Estimates, from a fitted model

Columns: ML-estimated linear thermal expansivity [ppm/°C]; ML-estimated Debye temperature [K]; ML-estimated highest phonon frequency [cm-1]; ML-estimated thermal conductivity [W/(m K)]; ML-estimated bulk modulus [GPa]
CsYCo4O8 = 10.3 375 752 3.76 120
Y0.06Tb0.94 = 10.5 173 131 7.1 39
SrIn2SiSe6 = 11.5 200 436 0.58 36
Au0.74Co0.26 = 15.8 190 190 42.8 160
cubic Ca3Ga2Pb3O12 (#230) = 9.4 395 688 3.17 130
Ti7Ge2 = 10.7 394 315 10.2 120
NaLu2BiB2Te8 = 16.1 152 563 0.62 30
Mg3Ti3Al2F24 = 3.2 509 731 4.01 57
MnCo1.3Fe0.7O4 = 10.6 493 651 4.91 170
Ho7Au3 = 12.7 177 156 3.11 70
SiRh3 = 10.1 368 349 13.6 250
C6N5 = 5.0 1267 1521 276 230
Cd6Te10Pb = 12.0 148 167 0.72 31
Cd0.9Mg0.1 = 30.4 181 167 53 48
Ni0.2Pt0.8 = 10.4 272 208 57 260
rhombohedral K2Ta4O11 (#167) = 7.3 378 961 2.64 130
SmZn13 = 19.9 355 247 36.3 80
orthorhombic TeAuO (#51) = 14.3 167 481 2.03 50
In0.9Sc0.1N = 4.9 398 634 20.9 130
Y4Si2SbAs2 = 10.7 336 351 5.5 76
CTeZr2 = 9.4 406 523 25.3 140
La0.1Ce0.9 = 7.0 133 182 7.8 21
SmTiBr0.01Cl0.99O3 = 8.6 381 800 2.27 100
ZrInNi4 = 11.7 356 307 11.1 170
tristrontium dinitride = 15.6 292 426 2.41 61
BaCN1.92Li0.08 = 16.6 252 2071 2.83 58
tetragonal NdCu2O4 (#88) = 10.9 417 627 3.34 150
NaAs2F4 = 32.7 210 560 1.12 18
LiCaMgAgAs2 = 16.1 309 341 1.95 53
Zr2OSe = 10.2 350 415 6.4 150
MgZnSnO4 = 7.7 517 687 7.0 160
hexagonal NiRh2 (#191) = 10.0 454 244 78 240